Surrogate-model predictions

[ML-estimated DFT-r2SCAN] wurtzite GaN, Mn_i migration, 3+ charge state: migration barrier = 1.33 eV
[ML-predicted DFT-r2SCAN] diamond-cubic C, Fe_i migration, 2+ charge state: migration barrier = 2.24 eV
[ML-estimated DFT-r2SCAN] θ-Al2O3, Ta_i migration, 3+ charge state: migration barrier = 1.62 eV
[ML-predicted DFT-r2SCAN] TiO2 in I41/amd, Mo migration by the interstitial mechanism, anatase, charge +4: migration barrier = 1.76 eV